Estimated by a model fitted to DFT

| formula | theory | remark | result |
|---|---|---|---|
| P4/mmm NbIr(101)/R-3c GaF3(0001) interface | surrogate r²SCAN+rVV10 | this method failed a lab check: work of separation | work of interfacial separation 2.18 J m⁻² |
| Fm-3m Al(100)/I-42d CuGaS2(110) interface | surrogate r²SCAN+rVV10 | this method failed a lab check: work of separation | work of interfacial separation 0.91 J m⁻² |
| P2/c ScTaO4(11-1)/Fm-3m YN(100) interface | surrogate r²SCAN+rVV10 | - | work of interfacial separation 1.42 J m⁻² |
| tungsten carbide-structured TaN(10−10)/Rh(001) interface | surrogate r²SCAN+rVV10 | this method has passed no lab check, and failed one on pairs that react | work of separation (WoS) 3.19 J m⁻² |
| Fd-3m Si(110)/Fd-3m MgAl2O4(100) interface | surrogate r²SCAN+rVV10 | - | work of interfacial separation 2.39 J m⁻² |
| R-3m RbErS2(10-14)/Fm-3m Li2Te(111) interface | surrogate r²SCAN+rVV10 | - | work of interfacial separation 0.59 J m⁻² |
| RuO2(110)/Pb(001) interface | surrogate r²SCAN+rVV10 | this method has passed no lab check, and failed one on pairs that react | work of separation (WoS) 1.41 J m⁻² |
| Pnma Cr3C2(001) on Fm-3m TbN(100) | surrogate r²SCAN+rVV10 | this method failed a lab check: work of separation | work of interfacial separation 2.86 J m⁻² |